Every entry in this file is a machine-learned estimate of what the listed functional would return, not a calculated or measured result. Some random noise has been added.

Entry for a single Be2Ge2V defect in silicon-I: ML-predicted HSE06 total neutral-cluster binding energy = 3.9 eV.
Using ML-predicted HSE06, we find that the binding energy (positive if they attract) (between neutral defects) for tellurium replacing arsenic next to an aluminum vacancy in aluminium arsenide is 2.5 eV.
Checked the ML-predicted r2SCAN energy of segregation (dopant at the optimal interface site minus dopant in the semiconductor) for Se occupying one Si site at the Si(110) face beneath a layer of Pb (remark: an idealized interface) and got -2.61 eV.
For substitutional Cl adjacent to W in an interstitial position (Cl_Si–W_i) in diamond cubic silicon, we find the ML-predicted HSE06 binding energy (positive if they attract) (between neutral defects) to be 2.3 eV.
Modelling a cluster of four Sb substituted next to a vacancy in diamond-cubic germanium (Fd-3m, #227) with an extra Fe atom between lattice sites attached with ML-predicted HSE06, one finds that the attachment energy (one extra neutral interstitial joining a neutral cluster, positive if bound) is 1.9 eV.
In the case of the Oᵢ–Pdᵢ complex in diamond-cubic germanium (Fd3̄m, cubic), the binding energy of the complex (neutral pair from neutral constituents, energy cost of separating the pair) from ML-predicted HSE06 is 0.7 eV.
The value we adopt for the ML-predicted r²SCAN+rVV10 relaxed separation work of Al3Sc(111) bonded to rutile-type IrO2(110) with 1.0e15 atoms/cm² of Cl in between (remark: this method has passed no lab check, and failed one on pairs that react) is 2.7 J/m^2.
Estimated E_bind (neutral defects, positive means attraction) for the complex formed by N at an interstitial site and Pd on the Si site in zinc-blende SiGe (long-range-ordered alloy) (ML-predicted HSE06): 0.9 eV.
Method: ML-predicted HSE06; property: pairing energy for neutral defects (isolated defects minus complex); structure: C on O's site next to interstitial Co in tetragonal SrTiO3 (I4/mcm); value: 3.76 eV.
